- O13RuS3Sr3W [P-1], (001) face, from the bulk band edges: ML-DFT-HSE06 ionization potential (IP) 5.16 eV
- Ca4N4Sn [P4_2/nmc]: ML-r2SCAN and r2SCAN+rVV10 high-frequency dielectric constant 5.67
- BaF5Rh [C2/c], (10-2) face: ML-DFT-r2SCAN ionization potential (IP) 5.68 eV
- ZnTi electrode on ZrO2, with 4.5 interfacial O atoms per nm²: ML-DFT-r2SCAN (remark: a learned potential made the glass) work of separation with slabs frozen at the interface geometry 3.77 J/m2
- trimagnesium diantimonide [Ia-3]: ML-DFT-r2SCAN orientation-averaged linear expansion coefficient α(300 K) 10.1 ×10⁻⁶ K⁻¹
- Ca3P2 [Ia-3]: an ML model of an optimally tuned hybrid estimated bandgap energy 2.83 eV
- CrPS3 [R3m]: ML-r2SCAN+rVV10 effective mass of electrons 1.00 m₀
- AuInMgRh [I4/mmm], (001) face: ML-DFT-r2SCAN specific surface energy 1.19 J/m2
- In0.25Al0.0625Ga0.6875Sb/InAs0.9375Sb0.0625 on GaSb(001): ML-HSE06 + SOC (remark: this method failed a lab check) VBO (first layer relative to the second layer) 0.58 eV
- ScPt3 on β-Ga2O3(100): ML-r2SCAN with HSE06 band edges (remark: this method failed a lab check) n-type Schottky barrier 0.42 eV
- K4La3ScS8 [R-3m]: ML-r2SCAN+rVV10 lattice contribution to the thermal conductivity at 300 K (directional average, single isotope per element, r2SCAN + BTE) 2.67 W/m-K
- β-Al0.25Ga1.75O3/β-Ga2O3 on β-Al0.75Ga1.25O3(001): an ML model of a dielectric-dependent hybrid + SOC (remark: this method failed a lab check) VBO (first layer relative to the second layer) -0.01 eV